Within ML-r2SCAN+rVV10, the (001) surface of Bi3NTe3 (P21/m) (from the bulk band edges) is found to have an ionization potential (IP) of 4.90 eV. Within ML-r2SCAN, the (001) facet of H2O6STi (Pnma) (from the bulk band edges) is found to have an ionization potential (IP) of 7.89 eV. The (010) facet of Cd3OSe2 (Cc) (from the bulk band edges) was studied in ML-r2SCAN+rVV10, where its ionization potential (IP) equals 6.02 eV. The (110) facet of As2Li12O15Sr2 (Imm2) (from the bulk band edges) was studied in ML-HSE06, where its ionization potential (IP) equals 5.48 eV. Within ML-HSE06, the (010) facet of La2O10S3 (C2/c) (from the bulk band edges) is found to have an ionization potential (IP) of 7.65 eV. Within ML-HSE06, the (20-1) facet of ordered Ba1.875Sr0.125CuO3 (C2) (from the bulk band edges) is found to have an ionization potential (IP) of 3.68 eV. Within ML-r2SCAN, the (001) facet of Bi2BrErO4 (P4/mmm) (from the bulk band edges) (remark: 4f levels left out) is found to have an ionization potential (IP) of 6.99 eV. Within ML-HSE06, the (10-3) facet of Be2Ca2Ga4O24Si7 (P2_1/m) (from the bulk band edges) is found to have an ionization potential (IP) of 8.74 eV. The (10-14) surface of TlLaS2 (R-3m) (from the bulk band edges) was studied in ML-HSE06, where its ionization potential (IP) equals 4.65 eV. Within ML-HSE06, the (10-10) surface of ScYTeO6 (P-31c) (from the bulk band edges) is found to have an ionization potential (IP) of 7.37 eV. The (110) facet of F6HfSr (Cmme) (from the bulk band edges) was studied in ML-HSE06, where its ionization potential (IP) equals 10.34 eV. The (103) facet of InLa5Se8 (I-4) (from the bulk band edges) was studied in ML-HSE06, where its ionization potential (IP) equals 4.48 eV. The (101) surface of LaBiV2O8 (I-4m2) (from the bulk band edges) was studied in ML-HSE06, where its ionization potential (IP) equals 6.67 eV. The (331) facet of O6RhSr2Ta (Fm-3m) (from the bulk band edges) was studied in ML-r2SCAN, where its ionization potential (IP) equals 4.93 eV. Within ML-r2SCAN, the (20-21) facet of AlLaO3 (P6_3/mmc) (from the bulk band edges) is found to have an ionization potential (IP) of 5.97 eV. Within ML-r2SCAN, the (112) facet of Hf3Nd4O12 (P-1) (from the bulk band edges) (remark: 4f levels left out) is found to have an ionization potential (IP) of 6.31 eV. The (010) facet of Ba3S7Sb2 (C2/c) (from the bulk band edges) was studied in ML-r2SCAN+rVV10, where its ionization potential (IP) equals 4.66 eV. Within ML-HSE06, the (100) facet of CdGeNi2S2Se2 (C2) (from the bulk band edges) is found to have an ionization potential (IP) of 5.82 eV. Within ML-r2SCAN, the (001) facet of Ba4BeO5 (P2_1) (from the bulk band edges) is found to have an ionization potential (IP) of 2.61 eV. Within ML-HSE06, the (110) facet of Ag3Dy3Sb4 (I-43d) (from the bulk band edges) (remark: 4f levels left out) is found to have an ionization potential (IP) of 4.90 eV. Within ML-r2SCAN, the (013) facet of Cu2F8Hf (I222) (from the bulk band edges) is found to have an ionization potential (IP) of 8.59 eV. Within ML-r2SCAN+U, the (001) facet of CaCoFeO10P2 (P-1) (from the bulk band edges) is found to have an ionization potential (IP) of 7.35 eV. Within ML-r2SCAN+rVV10, the (100) facet of Se2Si (P2_1/c) (from the bulk band edges) is found to have an ionization potential (IP) of 6.16 eV. The (01-12) facet of F6PTl (R-3m) (from the bulk band edges) was studied in ML-HSE06, where its ionization potential (IP) equals 9.34 eV. Within ML-r2SCAN, the (10-1) facet of Bi4F2O9Pb2 (C2/m) (from the bulk band edges) is found to have an ionization potential (IP) of 6.01 eV. Within ML-HSE06, the (10-1) facet of O4TeTi (P2/c) (from the bulk band edges) is found to have an ionization potential (IP) of 6.75 eV. Within ML-r2SCAN, the (112) facet of AgAl3P2Te2 (P-4m2) (from the bulk band edges) is found to have an ionization potential (IP) of 4.98 eV. The (01-11) facet of COS (R3m) (from the bulk band edges) was studied in ML-HSE06, where its ionization potential (IP) equals 7.88 eV. The (0001) facet of NSi3Th (P-3m1) (from the bulk band edges) was studied in ML-HSE06, where its ionization potential (IP) equals 3.78 eV. The (110) facet of FeO3Y (Pnma) (from the bulk band edges) was studied in ML-HSE06, where its ionization potential (IP) equals 6.50 eV. Within ML-HSE06, the (100) facet of β-AlCuO2 (from the bulk band edges) is found to have an ionization potential (IP) of 6.16 eV. Within ML-r2SCAN, the (0001) facet of As2Ba3O8 (R-3m) (from the bulk band edges) is found to have an ionization potential (IP) of 4.88 eV.